Machine-learned estimates follow: all values approximate what the named method would give, and none is a calculation or measurement. Some random noise has been added.

Evaluating the work of separation for the Ni(001)/N-ended TaN(11-21) (ε-TaN structure) junction incorporating 8.6e14 N atoms per square centimetre (remark: this method has passed no lab check, and failed one on pairs that react) with surrogate r2SCAN+rVV10 gives about 2.50 J/m2.
Checked the surrogate r2SCAN+rVV10 relaxed film-substrate work of separation for Ir(111) in contact with SrF2(110) (fluorite structure) across an interface containing C at a dose of 5.3e14 cm^-2 (remark: this method failed a lab check: a work of adhesion's change between two substrates) and got about 0.5 J/m2.
If surrogate r2SCAN is used for the Nb(110)/scheelite-type LiYF4(101) stack with Mg at 1 monolayer coverage between the layers (remark: not checked against measurements), the resulting relaxed work of adhesion is 0.6 J/m2.
In the surrogate r2SCAN+rVV10 description of an overlayer of TiN(001) on Ti-ended Ti3AlC2(0001) (312 MAX structure) with Mg impurities at 9.2e14 cm⁻² at the buried interface (remark: this method has passed no lab check, and failed one on pairs that react), the relaxed separation work is about 1.8 J/m2.
In this work, the work of separation for an interface holding a sheet density of 6.0e14 Mg atoms per cm² between CoAl(110) and rutile-type TiO2(101) (remark: this method failed a lab check: a work of adhesion's change between two substrates) at the surrogate r2SCAN+rVV10 level is about 2.0 J/m².
For the interfacial work of separation for a film of W(110) on rock salt-type ZrC(110) with 0.44 ML of O at the interface (remark: this method has passed no lab check, and failed one on pairs that react), the surrogate r2SCAN+rVV10 value is about 3.05 J/m2.
If surrogate r2SCAN+rVV10 is used for the Ag(001)/SrO(001) (rock salt structure) interface with a sheet density of 9.1e14 F atoms per cm² (remark: this method failed a lab check: a work of adhesion's change between two substrates), the resulting relaxed interfacial work of separation is 1.22 J/m².
Checked the surrogate r2SCAN+rVV10 relaxed separation work for Ta2O5(110) (B-type pentoxide structure) covered first with P at a coverage of 0.50 ML and then with Ir(111) (remark: this method failed a lab check: a work of adhesion's change between two substrates) and got 0.6 J/m2.
Going by surrogate r2SCAN+rVV10, the film-substrate work of separation (including relaxation, with the impurity remaining on the surface where it is more stable) for Ir(111) bonded to Pd2Si(0001) (Fe2P structure) with O impurities at 1.3e15 cm⁻² in between (remark: this method has passed no lab check, and failed one on pairs that react) should be 2.0 J/m2.
The surrogate r2SCAN+rVV10 impurity-modified work of separation for In(101) on MgB2(10-11) (aluminium diboride structure) with F impurities at 1.0e15 cm⁻² trapped beneath the film (remark: this method has passed no lab check, and failed one on pairs that react) is 0.3 J/m².
Next is the Al3Sc(111)/rutile-type IrO2(100) interface with 0.55 ML of H (remark: not checked against measurements), where surrogate r2SCAN puts the relaxed separation energy per unit area at 4.4 J/m².
The work of adhesion (energy per area to part the interface into relaxed surfaces, leaving the impurity where the energy is lower) obtained with surrogate r2SCAN+rVV10 for RuSi(110) (caesium chloride structure) coated with Fe(110), with 4.2 atoms/nm² of Cr at the boundary (remark: this method has passed no lab check, and failed one on pairs that react) is 4.09 J/m².
Next is Rh(001) in contact with IrO2(100) (rutile structure) across an interface containing O at 13.0 atoms per nm² (remark: not checked against measurements), where surrogate r2SCAN puts the relaxed interfacial work of separation at 1.6 J/m2.
Going by surrogate r2SCAN, the relaxed separation energy per unit area for the Pt(001)/Sr-ended SrHfO3(101) (orthorhombic perovskite structure) stack with Cl impurities at 3.0e14 cm⁻² between the layers (remark: not checked against measurements) should be 0.63 J/m².
